{"compound": "orthorhombic RbGe3As3", "space_group": "Pnma", "system": "Ge–As exchange defect, charge: 0", "method": "ML-r2SCAN meta-GGA", "close anti-site pair energy [eV]": 0.92}
{"compound": "orthorhombic ZrTi2Er", "space_group": "Cmmm", "system": "Ti–Zr exchange defect, charge: 0", "method": "ML-r2SCAN meta-GGA", "close anti-site pair energy [eV]": 0.07}
{"compound": "tetragonal IrIn4", "space_group": "I41/acd", "system": "Ir–In exchange defect, charge: 0", "method": "ML-r2SCAN meta-GGA", "close anti-site pair energy [eV]": 2.24}
{"compound": "tetragonal W2NiCu", "space_group": "I4/mmm", "system": "Ni–W exchange defect, charge: 0", "method": "ML-r2SCAN meta-GGA", "close anti-site pair energy [eV]": 0.97}
{"compound": "tetragonal La2Ho3Mg5Sb10", "space_group": "P4/nmm", "system": "Mg–Sb exchange defect, charge: 0", "method": "ML-r2SCAN meta-GGA", "close anti-site pair energy [eV]": 1.93}
{"compound": "monoclinic NiFe3Si4", "space_group": "P21/m", "system": "Ni–Fe exchange defect, charge: 0", "method": "ML-r2SCAN meta-GGA", "close anti-site pair energy [eV]": 0.07}
{"compound": "monoclinic K2U2MoO10", "space_group": "P21/c", "system": "U–K exchange defect, charge: 0", "method": "ML-r2SCAN meta-GGA", "close anti-site pair energy [eV]": 3.92}
{"compound": "orthorhombic YCdInS4", "space_group": "Imma", "system": "In–Y exchange defect, charge: 0", "method": "ML-r2SCAN meta-GGA", "close anti-site pair energy [eV]": -0.19}